an ML model of a learned potential gives Si21.9La10.6Ti6.7O36.5N24.3 glass a mass density ρm of 4.13 g/cc.
an ML model of a learned potential gives amorphous Sb17Ga9Se51S23 a mass density ρm of 4.39 g/cc.
an ML model of a learned potential gives Si26.3La7.1Ti4.1O44.3N18.1 glass a mass density ρm of 3.54 g/cc.
an ML model of a learned potential gives amorphous Y40Si32Mg19Sr9 oxide a mass density ρm of 4.00 g/cc.
an ML model of a learned potential gives amorphous Si97Sr3 oxynitride with 35% N a mass density ρm of 2.64 g/cc.
an ML model of a learned potential predicts that S-As-Sb-Se glass (35 at.% As, 10 at.% Sb and 8 at.% Se, balance S) has a mass density ρm of 3.53 g/cc.
an ML model of a learned potential predicts that amorphous Ge17Ga7Te76 has a mass density ρm of 5.36 g/cc.
an ML model of a learned potential gives amorphous Si56Ta44 oxide a mass density ρm of 4.25 g/cc.